Surrogate-model predictions

compound	method	remark	work of separation [J/m²]
tantalum(110) deposited on orthorhombic cesium lead bromide (010)	ML-estimated r2SCAN+rVV10	this method failed a lab check: work of separation	1.59
yttrium fluorosulfide (0001) deposited on sodium telluride (110)	ML-estimated r2SCAN+rVV10	-	0.72
gold(111) deposited on trivanadium silicide (100)	ML-estimated r2SCAN+rVV10	-	3.15
NbGa$_3$(112) deposited on ferroelectric orthorhombic zirconia(100)	ML-estimated r2SCAN+rVV10	this method failed a lab check: work of separation	1.48
thorium mononitride (100) deposited on V$_6$Si$_5$(010)	ML-estimated r2SCAN+rVV10	-	2.51
P21/c Pd7Se2(001) on P4/mmm MnIr(112)	ML-estimated r2SCAN+rVV10	-	3.55
V$_3$B$_4$(001) deposited on Y$_2$BiO$_2$(001)	ML-estimated r2SCAN+rVV10	-	2.52
AlB2-type yttrium disilicide (10$\bar{1}$0) deposited on RbHoS$_2$(11$\bar{2}$0)	ML-estimated r2SCAN+rVV10	this method failed a lab check: work of separation	0.63
strontium orthovanadate (01$\bar{1}$2) deposited on lithium peroxide (11$\bar{2}$0)	ML-estimated r2SCAN+rVV10	-	1.25
I4/mcm SrS2(100) on P63/mmc WSe2(0001)	ML-estimated r2SCAN+rVV10	-	0.37
Pm-3m LaMg(110) on Pn-3m SiC2N4(110)	ML-estimated r2SCAN+rVV10	this method failed a lab check: work of separation	1.58
V$_8$N(100) deposited on magnesium selenide (100)	ML-estimated r2SCAN+rVV10	this method failed a lab check: work of separation	1.93